| Compound | Space group | Case | Method | Frequency below which phonons contribute 50% of κL [1/cm] |
|---|---|---|---|---|
| GdMo3IrS6O6 | P2, monoclinic | temperature: 300 K | ML-r2SCAN+rVV10 | 43.8 |